Calculated results with some random noise added

When As migration by the vacancy mechanism in GaP [F-43m] (zinc-blende, on P's site, paired with a vacancy of P, charge +1) is calculated with approximate HSE06, the migration barrier (in all three dimensions) is 2.34 eV. We ran approximate r2SCAN on Mo hopping between interstitial positions in zircon-type ZrSiO4 (q = +2, unpaired electrons: 2) and found that its migration barrier (along [0 0 1]) is 1.28 eV. We ran approximate HSE06 on N on O's site next to a vacancy of O in hexagonal La2O3 [P-3m1] (remark: a level of N_O–v_O may be missing) and found that its transition level above valence band (-2/-3) is 5.36 eV. We ran approximate HSE06 on Sn migration by the interstitial mechanism in GaN [P63mc] (wurtzite, charge +4) (remark: In r2SCAN a form with the displaced host atom further from the guest, or the host further rearranged, lies up to 0.5 eV below the lowest compact form) and found that its migration barrier (within the (0 0 1) plane) is 2.45 eV. We ran approximate HSE06 on the Al–Ca complex (Al_Zr–Ca_Zr) in monoclinic ZrO2 [No. 14] and found that its binding energy (positive if they attract) (Al_Zr(-1) + Ca_Zr(-2) → Al_Zr–Ca_Zr(-3)) is 0.08 eV. We ran approximate HSE06 on the La–La complex (La_Ca–La_Ca) in CaF2 [No. 225] (remark: the host may rearrange around La_Ca–La_Ca(-1); the host may rearrange around La_Ca–La_Ca(-2)) and found that its transition level above valence band (-1/-2) is 9.7 eV. When the Ti–vacancy complex (Ti_Hf–V_O) in HfO2 [No. 29] is calculated with approximate HSE06, the binding energy (positive if they attract) (Ti_Hf(-2) + v_O(0) → Ti_Hf–v_O(-2)) is 0.35 eV. When Be on Ga's site next to interstitial H in CuAu-I ordered InGaAs2 [P-4m2] (an ordered alloy) is calculated with approximate HSE06, the binding energy (positive if they attract) (Fermi level at mid-gap) is 0.19 eV. We ran approximate HSE06 on the P–O complex (P_Ge–O_i) in Ge and found that its binding energy (positive if they attract) (between neutral defects) is 0.41 eV. When B migration by the interstitial mechanism in ZnSe [F-43m] (zinc-blende, charge +1) is calculated with approximate r2SCAN, the migration barrier (in all three dimensions) is 0.77 eV. When Ga on Zn's site next to a vacancy of In in InGaZnO4 [P2/m] (an ordered alloy) is calculated with approximate HSE06 (remark: the host may rearrange around Ga_Zn–v_In(+1); Ga_Zn–v_In can rearrange into a lower defect; the host may rearrange around v_In(0)), the binding energy (positive if they attract) (Ga_Zn(+1) + v_In(0) → Ga_Zn–v_In(+1)) is -0.22 eV. We ran approximate HSE06 on the Al–C complex (Al_Si–C_N) in beta-Si3N4 and found that its transition level above valence band (+1/0) is 0.51 eV. We ran approximate HSE06 on the Li–Sc complex (Li_Al–Sc_Al) in AlN and found that its transition level above valence band (0/-1) is 0.44 eV. We ran approximate HSE06 on the F–Li complex (F_O–Li_Zn) in ZnO (remark: Li_Zn probably holds its hole too weakly here) and found that its binding energy (positive if they attract) (F_O(+1) + Li_Zn(-1) → F_O–Li_Zn(0)) is 0.87 eV. We ran approximate HSE06 on the As–P complex (As_Si–P_Si) in Si and found that its transition level above valence band (+2/+1) is 0.76 eV. When Al on Si's site next to Mg on Si's site in alpha-quartz SiO2 [P3221] is calculated with approximate HSE06 (remark: the host may rearrange around Al_Si–Mg_Si(+1); the host may rearrange around Mg_Si(+1); a lower state of Mg_Si(+1) may be missing), the binding energy (positive if they attract) (Al_Si(0) + Mg_Si(+1) → Al_Si–Mg_Si(+1)) is 2.04 eV. When the Y–vacancy complex (Y_Ge–V_O) in alpha-quartz GeO2 is calculated with approximate HSE06 (remark: the host may rearrange around Y_Ge–v_O(-1); Y_Ge can rearrange into a lower defect), the binding energy (positive if they attract) (Fermi level at the conduction band's bottom) is 0.5 eV. We ran approximate HSE06 on the Cu–Sn complex (Cu_Ga–Sn_Ga) in GaAs and found that its binding energy (positive if they attract) (Cu_Ga(-2) + Sn_Ga(+1) → Cu_Ga–Sn_Ga(-1)) is 0.59 eV. We ran approximate HSE06 on a defect pair of a Si-on-C antisite and vanadium substituting for Si in 4H-SiC and found that its binding energy (positive if they attract) (Si_C(+1) + vanadium_Si(+1) → Si_C–vanadium_Si(+2)) is 1.44 eV. We ran approximate HSE06 on Ca on Al's site next to a vacancy of O in α-Al2O3 [R-3c] and found that its binding energy (positive if they attract) (Fermi level at the conduction band's bottom) is 0.79 eV. When the Mg–vacancy complex (Mg_Al–V_O) in rhombohedral LaAlO3 is calculated with approximate HSE06, the transition level above valence band (0/-1) is 4 eV. When the Mg–Sc complex (Mg_Hf–Sc_Hf) in ordered Hf0.5Zr0.5O2 [No. 7] (atomically ordered alloy) is calculated with approximate HSE06 (remark: the host may rearrange around Mg_Hf–Sc_Hf(+1); the host may rearrange around Mg_Hf–Sc_Hf(0)), the transition level above valence band (+1/0) is 0.52 eV. We ran approximate r2SCAN on Ag-vacancy-assisted migration of Ag-site vanadium in Ag and found that its migration barrier (in all three dimensions) is 0.99 eV. When Au migration by the interstitial mechanism in WSe2 [P63/mmc] (bulk 2H, charge +1) is calculated with approximate r2SCAN (remark: r2SCAN's barrier changed by -0.12 eV from the smaller supercell to the larger, so it may not be converged in the cell's size), the migration barrier (within the (0 0 1) plane) is 0.23 eV. When the Sn–vacancy complex (Sn_Ga–V_O) in monoclinic Ga2O3 is calculated with approximate HSE06 (remark: Sn_Ga–v_O(+3) has rearranged away from the named sites), the transition level above valence band (+3/+1) is 1.54 eV. We ran approximate HSE06 on H hopping between interstitial positions in bulk 2H-MoS2 (q = +1) and found that its migration barrier (within the (0 0 1) plane) is 0.29 eV. We ran approximate HSE06 on the N–vacancy complex (N_B–V_B) in h-BN (remark: v_B can rearrange into a lower defect) and found that its binding energy (positive if they attract) (N_B(0) + v_B(-1) → N_B–v_B(-1)) is 1.17 eV. When Zn hopping between interstitial positions in bulk 2H-WS2 (q = +2) is calculated with approximate r2SCAN, the migration barrier (within the (0 0 1) plane) is 0.45 eV. When Ca hopping between interstitial positions in zinc-blende ZnS (q = +2) is calculated with approximate r2SCAN, the migration barrier (in all three dimensions) is 1.03 eV. We ran approximate r2SCAN on C hopping between interstitial positions in zircon-type HfSiO4 (q = -2) and found that its migration barrier (along [1 0 0]) is 1.19 eV. When a vacancy of In next to a vacancy of P in zinc-blende InP [F-43m] is calculated with approximate HSE06, the transition level above valence band (0/-2) is 1.32 eV. When the N–vacancy complex (N_Te–V_Zn) in ZnTe is calculated with approximate HSE06 (remark: N_Te–v_Zn can rearrange into a lower defect), the binding energy (positive if they attract) (N_Te(-1) + v_Zn(-1) → N_Te–v_Zn(-2)) is 0.13 eV.